Values estimated by a neural network for materials that may not exist (not simulated directly):

C₂H₈I₅Hg₂N in P2₁/c | ML-r²SCAN + spin-orbit coupling | valence-band spin-splitting strength αv: 0.000 eV Å